# Predictions of a model fitted to DFT for real and hypothetical materials

| formula | symmetry | case | theory | remark | result |
|---|---|---|---|---|---|
| PbTi2O5 | C2 | - | ML-r2SCAN, quasi-harmonic to first order | - | r2SCAN-calculated average linear thermal expansivity at T = 300 K 7 ppm/K |
| amorphous Mg57Al33Si10 oxide | - | - | ML-DFT-r2SCAN | a learned potential made the glass | predicted bandgap with tail states 3.7 eV |
| tetragonal PPd5Y | P4/mmm, no. 123 | - | ML-DFT-r2SCAN | - | B0 156 GPa |
| BaSi6N8 | Imm2 | O on N's site, in the growth that favours it most | ML-r2SCAN with HSE06 band edges | further charges may be stable | formation energy for EF in the middle of the band gap 0.0 eV |
| melt-quenched amorphous La0.59Zr0.28Hf0.13Ox | - | - | ML-r2SCAN+rVV10 | a learned potential made the glass | energy of formation from the elements -3.7 eV per atom |
| TmGa2Zn3 | P6/mmm | - | ML-DFT-r2SCAN | 4f levels left out | predicted E_gap 0.0 eV |
| Zn(0001)–PdSe2 monolayer interface | - | - | ML-r2SCAN+rVV10 with HSE06 band edges | this method failed a lab check | Schottky barrier to the conduction band 0.7 eV |
| monoclinic CdHg3Mg4O16PbSn3 | P2, no. 3 | - | ML-DFT-r2SCAN | - | predicted E_gap 1.1 eV |